Properties predicted by machine learning for possibly hypothetical materials.

ML-r²SCAN+rVV10 run on Li₅GaGe₅(011) slab (P2₁2₁2₁) finished: surface formation energy = 0.80 J/m²
ML-r²SCAN+rVV10 run on film of Fm3̄m LiBr(100) on R3̄m GeSb₂Te₄(0001) (remark: this method failed a lab check) finished: work of separation W_sep = 0.23 J/m²
ML-r²SCAN+rVV10 with HSE06 band edges run on Ni(001) on AlF3(01−12) (rhombohedral trifluoride structure) finished: electron barrier height = 2.29 eV
ML-r2SCAN run on Ta₂Nb₈Zn (P3̄m1) finished: estimated E_gap = 0.00 eV
ML-r2SCAN run on a-Fe₀.₄₂Co₀.₃₃B₀.₂₅ (remark: a learned potential made the glass) finished: E_form = -0.01 eV atom⁻¹
ML-r²SCAN+rVV10 run on Nb₃Cl₈ bilayer (remark: this method failed a lab check) finished: ideal work of separation = 0.232 J/m²
ML-RPBE run on C2TiAl (Fm-3m), (110) surface finished: RPBE adsorption energy of C = 1.60 eV
ML-r²SCAN+rVV10 run on AgBeGaTe₃ (P2₁2₁2₁), V_Te⁰, Te-rich finished: ΔEf = 2.12 eV
ML-r2SCAN run on Ca₈V₃Co₈ (C2/m) finished: bulk modulus B0 = 44.9 GPa
ML-r2SCAN run on BaMg₂Ag₂ (I4/mmm) finished: bulk modulus B0 = 38.6 GPa
an ML model of a dielectric-dependent hybrid + SOC run on CaSn₀.₅Ti₀.₅O₃–YScO₃ heterointerface, pseudomorphic on NaTa₀.₂₅Sb₀.₇₅O₃(001) (remark: this method failed a lab check) finished: valence-band edge of the first layer above that of the second layer = -0.53 eV
ML-r2SCAN run on GaP(110) contacted by ScZn₁₂ finished: interface energy = 0.70 J/m²
ML-r2SCAN run on Hf₄In₂BN (Pmc2₁) finished: E_form = -0.82 eV atom⁻¹
ML-HSE06 + SOC run on Hg₀.₆₈₇₅Cd₀.₃₁₂₅S₀.₈₁₂₅Se₀.₁₈₇₅–In₀.₃₇₅Ga₀.₆₂₅As₀.₅₆₂₅Sb₀.₄₃₇₅ heterointerface, pseudomorphic on InP(001) (remark: this method failed a lab check) finished: conduction-band edge of the second layer above that of the first layer = 0.77 eV
ML-r2SCAN run on ZnGa₂Te₄ (I4̄) finished: clamped-ion permittivity ε∞ computed with the r2SCAN functional = 8.9
ML-r2SCAN run on Si(100) contacted by Hf₅Si₃, with interfacial P finished: interface energy = 0.80 J/m²
ML-PBEsol run on Na3TaO4 (P63/m) finished: shear modulus μ = 21.6 GPa
ML-RPBE run on Cr₂Ir₃C(011̄1) slab (P3̄m1) finished: RPBE adsorption energy of H = -0.58 eV
ML-r²SCAN+rVV10 run on LiClO₂ bilayer (remark: this method failed a lab check) finished: ideal work of separation = 0.285 J/m²
ML-HSE06 + SOC run on Ge/Zn0.875Cd0.125S0.1875Se0.8125 on Si(001) (remark: this method failed a lab check) finished: valence-band edge of the first layer above that of the second layer = 1.57 eV
ML-r2SCAN run on Pd₄GaSn (Pnma) finished: shear modulus μ = 34.8 GPa
an ML model of a dielectric-dependent hybrid + SOC run on Ca₀.₅Pb₀.₅Zr₀.₂₅Hf₀.₇₅O₃–La₀.₅Bi₀.₅Sc₀.₅Lu₀.₅O₃ heterointerface, pseudomorphic on SrZrO₃(001) (remark: this method failed a lab check) finished: valence-band edge of the first layer above that of the second layer = 0.20 eV
ML-r2SCAN run on Sc3Mg2Al (P4/mmm) finished: E_form = -0.19 eV atom⁻¹
an ML model of the study of adsorption in HSE06 (starting from r²SCAN+rVV10's structures) run on Al₂ZrO₅(103) slab (I4/mmm) finished: E_ads of CO (HSE06) = -0.58 eV
ML-r2SCAN run on LaMg2Ag (Pmmm), (101) surface finished: workfunction = 3.10 eV
ML-r2SCAN run on amorphous Ni oxynitride with 25% N (remark: a learned potential made the glass) finished: εs = 14.0
ML-r2SCAN run on Mg3Ni4Zn (P4/mmm) finished: ħω_p = 5.28 eV
ML-r²SCAN with HSE06 band edges run on 3C-SiC(100) contacted by TiGa₃ (remark: this method failed a lab check) finished: electron barrier height = 0.37 eV
ML-r²SCAN+rVV10 run on Zn(101̄0)/Bi₂Se₃ monolayer junction finished: unrelaxed work of separation W_sep = 0.42 J/m²
ML-r²SCAN+rVV10 run on Ge₄H₆N₆S₃ (P3m1) finished: shear modulus μ = 21.4 GPa
ML-r²SCAN+U and HSE06 run on SrCaMnTiO6 (Pnma) finished: ion-clamped dielectric constant = 5.95
ML-r²SCAN+rVV10 run on melt-quenched amorphous Ta₀.₈₁Ba₀.₁₉O₂.₂₁₅ (remark: a learned potential made the glass) finished: dens. = 7.25 g/cm^3